Compound	Space group	Functional	Ionic permittivity
LiNdSe2	R-3m	ML-r2SCAN	16
LiSi2Ge	#137	ML-r2SCAN	1.7
ordered Mg0.5Zn0.5SiAs2	#12	ML-r2SCAN	2.1
Ba3Al3N5	C2/c	ML-r2SCAN	18
CP2O6	#53	ML-r2SCAN	2.0
Sr2NiN2	#139	ML-r²SCAN and HSE06	9
Li6UO6 (hexalithium uranate)	#166	ML-r2SCAN	4.4
In2SiO3	#36	ML-r2SCAN	10
NiCo2SnO6	#1	ML-r²SCAN+U and HSE06	5
Li2PrAlO4	#121	ML-r2SCAN	10
MnScS2Br	#62	ML-r²SCAN+rVV10 and PBEsol+U	10
ZnInAlS4	I-4	ML-r2SCAN	3.1
SrTa2V3P2O15	#5	ML-r²SCAN+U and HSE06	10
ordered SiTe0.5S1.5	#17	ML-r²SCAN+rVV10 and PBEsol+U	1.6
KBa2AlO4	#62	ML-r2SCAN	13
GaBr3 (gallium tribromide)	#62	ML-r²SCAN and r²SCAN+rVV10	1.8
LuBiCl6	#148	ML-r²SCAN and r²SCAN+rVV10	5
double perovskite Ba2TmRuO6	-	ML-r²SCAN and HSE06	20
Ba2Ga2O5	#62	ML-r2SCAN	10
Y2ScAlO6	P42	ML-r2SCAN	13
SnTiO4	P2/c	ML-r2SCAN	20
La2CoSbO7	Imma	ML-r²SCAN+U and HSE06	18
AgInO2 (silver indium oxide)	#66	ML-r2SCAN	4.0
Ca2EuTaO6	#14	ML-r2SCAN	26